Calculated results with some random noise added

{"formula": "2H-MoS2", "sg": "P63/mmc", "case": "substitutional C on the S sublattice paired with a Cl_S substitution", "xc": "approximate HSE06", "binding energy (positive if they attract) (between neutral defects) [eV]": 0.5}
{"formula": "beta-Si3N4", "sg": "P63/m", "case": "substitutional Mg on the Si site and the Mg-on-Si substitution on neighbouring sites", "xc": "approximate HSE06", "remark": "Mg_Si–Mg_Si(-4) may not be converged", "CBM-referenced depth of ε(-3/-4) [eV]": 2.71}
{"formula": "rutile SnO2", "sg": "P42/mnm", "case": "nearest-neighbour configuration of a single O vacancy and Nb occupying one Sn site", "xc": "approximate HSE06", "defect-pair binding energy for Nb_Sn(+1) + v_O(0) → Nb_Sn–v_O(+1) [eV]": -0.31}
{"formula": "zircon (ZrSiO4)", "case": "Al substituting for Si directly beside N on the O sublattice", "xc": "approximate HSE06", "reaction energy gain for Al_Si(-1) + N_O(0) → Al_Si–N_O(-1) [eV]": -0.31}
{"formula": "bixbyite In2O3", "sg": "Ia-3", "case": "Mg substituting for In directly beside Zr on the In sublattice", "xc": "approximate HSE06", "binding energy (positive if they attract) (Mg_In(-1) + Zr_In(+1) → Mg_In–Zr_In(0)) [eV]": 0.78}
{"formula": "α-Al2O3", "case": "complex of Cl at a site normally held by O and the Zn_Al substitutional defect at nearest-neighbour separation", "xc": "approximate HSE06", "binding energy (positive if they attract) (Fermi level at the valence band's top) [eV]": 0.8}
{"formula": "silicon", "case": "vacancy on the Si site beside substitutional In on the Si sublattice", "xc": "approximate HSE06", "fixed-charge binding energy (q = -2) [eV]": 1.81}
{"formula": "monoclinic ZrO2", "case": "H interstitial next to an extra, interstitial H atom", "xc": "approximate HSE06", "position of the +2/0 level above the VBM [eV]": 3.11}
{"formula": "wurtzite GaN", "case": "H_i interstitial beside Li replacing a Ga atom", "xc": "approximate HSE06", "equilibrium binding energy at mid-gap [eV]": 2.69}
{"formula": "baddeleyite-type HfO2", "case": "Ba on Hf's site next to interstitial Cu", "xc": "approximate HSE06", "binding energy (positive if they attract) (Fermi level at mid-gap) [eV]": 0.63}
{"formula": "rhombohedral LaAlO3", "sg": "R-3c", "case": "1NN complex of N substituting for O with the V_Al defect", "xc": "approximate HSE06", "+2/+1 thermodynamic level (from VBM) [eV]": 1.92}
{"formula": "Hf0.5Zr0.5O2 in hafnia's polar orthorhombic form, with Hf and Zr in alternate (001) planes", "case": "V_Hf defect in the first coordination shell of a single W atom replacing Hf", "xc": "approximate HSE06", "remark": "W_Hf–v_Hf can rearrange into a lower defect; a level of W_Hf–v_Hf may be missing", "transition level above valence band (-2/-3) [eV]": 3.77}
{"formula": "LiTaO3", "sg": "R3c", "case": "interstitial Si atom in the +4 charge state, rhombohedral", "xc": "approximate r2SCAN", "energy barrier for diffusion (excluding formation) (in all three dimensions) [eV]": 2.42}
{"formula": "4H-SiC", "case": "nearest-neighbor pair of a Be_Si substitution and arsenic at a silicon site", "xc": "approximate HSE06", "remark": "at or just beyond a band edge in HSE06", "+1/0 thermodynamic level below the CBM [eV]": 3.14}
{"formula": "diamond-cubic Ge", "sg": "Fd-3m", "case": "first-neighbour pair formed by the S_Ge substitutional defect and Sn occupying one Ge site", "xc": "approximate HSE06", "+1/0 thermodynamic level (from VBM) [eV]": 0.16}
{"formula": "zinc-blende GaAs", "sg": "F-43m", "case": "1NN complex of a single H interstitial with an empty Ga lattice site", "xc": "approximate HSE06", "remark": "v_Ga–H_i can rearrange into a lower defect; v_Ga can rearrange into a lower defect", "binding energy when E_F lies at the valence band's top [eV]": 1.29}
{"formula": "ZnS", "case": "Br atom at an interstitial site [+1], zinc-blende", "xc": "approximate r2SCAN", "diffusion barrier (in all three dimensions) [eV]": 0.99}
{"formula": "rutile TiO2", "sg": "P42/mnm", "case": "single Ti vacancy immediately neighbouring the Nb_Ti substitutional defect", "xc": "approximate HSE06", "remark": "sensitive to the host's soft mode", "pair binding energy (Nb_Ti(+1) + v_Ti(-4) → Nb_Ti–v_Ti(-3)) [eV]": 0.46}
{"formula": "h-BN", "sg": "P63/mmc", "case": "first-neighbour pair formed by C at a site normally held by B and the N_B substitutional defect", "xc": "approximate HSE06", "remark": "some electrons of C_B–N_B(-2) may be the host's own; the host may rearrange around N_B(-1)", "binding energy (positive if they attract) (Fermi level at the conduction band's bottom) [eV]": 2.02}
{"formula": "MgO", "sg": "Fm-3m", "case": "B_Mg substitution paired with lithium substituting for magnesium", "xc": "approximate HSE06", "remark": "at or just beyond a band edge in HSE06", "ε(-1/-2) above the valence band maximum [eV]": 6.5}
{"formula": "crystalline InGaZnO4, with Ga and Zn ordered in rows", "case": "W on the In site paired with a V_In vacancy", "xc": "approximate HSE06", "remark": "W_In(+3) may not be converged", "binding energy (positive if they attract) (W_In(+3) + v_In(-1) → W_In–v_In(+2)) [eV]": 1.87}
{"formula": "diamond", "case": "first-neighbour pair formed by Mg at a site normally held by C and the Sn-on-C substitution", "xc": "approximate HSE06", "binding energy at E_F = the conduction band's bottom [eV]": 0.08}
{"formula": "bixbyite Y2O3", "case": "Hf on Y's site next to interstitial O", "xc": "approximate HSE06", "stabilization energy of the pair in Hf_Y(+1) + O_i(0) → Hf_Y–O_i(+1) [eV]": 0.09}
{"formula": "HfSiO4", "sg": "I41/amd", "case": "Ti on the Hf site next to a vacancy on the O site", "xc": "approximate HSE06", "charge transition level (+1/0) below the conduction band minimum [eV]": 2.92}
{"formula": "wurtzite ZnO", "case": "Sn_Zn-V_O pair", "xc": "approximate HSE06", "remark": "Sn_Zn–v_O(+4) may not be converged", "energy released by the reaction Sn_Zn(+2) + v_O(+2) → Sn_Zn–v_O(+4) [eV]": -1.9}
{"formula": "wurtzite AlN", "case": "nearest-neighbour configuration of an empty N lattice site and the Zr-on-Al substitution", "xc": "approximate HSE06", "binding energy (attraction positive) for Zr_Al(+1) + v_N(+1) → Zr_Al–v_N(+2) [eV]": 0.05}
{"formula": "α-quartz SiO2", "case": "Al on Si's site next to N on O's site", "xc": "approximate HSE06", "+1/0 transition level relative to the CBM (downward) [eV]": 6.17}
{"formula": "zinc-blende BAs", "case": "interstitial Co atoms, q = +1, unpaired electrons: 2", "xc": "approximate r2SCAN", "rate-limiting migration barrier (in all three dimensions) [eV]": 1.85}
{"formula": "β-Ga2O3", "case": "1NN complex of Be at a site normally held by Ga with Sn on the Ga sublattice", "xc": "approximate HSE06", "binding energy with the Fermi level at the conduction band's bottom [eV]": 0.54}
{"formula": "hexagonal La2O3", "case": "F on O's site next to N on O's site", "xc": "approximate HSE06", "binding energy evaluated at the conduction band's bottom [eV]": -0.23}
{"formula": "cubic InP", "sg": "F-43m", "case": "complex of beryllium on the indium site and beryllium on the indium site", "xc": "approximate HSE06", "remark": "the host may rearrange around Be_In–Be_In(0)", "transition level above valence band (0/-2) [eV]": 0.25}